Estimates, from a fitted model

# ML-estimated elastic constant C44 [GPa]; ML-estimated melting point [kelvin]; ML-estimated volume per atom V₀ [Å³]
Ce0.79Ho0.21 is 22.4, 928, 33.2
Mo3Ge5.7Te1.3 is 74, 1482, 17.67
La5Al4 is 28.4, 1217, 28.3
SrLiCl3 is 15.6, 855, 23.1
BeCaS2 is 38.2, 1728, 18.83
Al0.8In0.2 is 17.3, 769, 18.68
Ho2Tc2O7 is 83, 2139, 12.01
Yb3Ga5O12 is 91, 2124, 11.39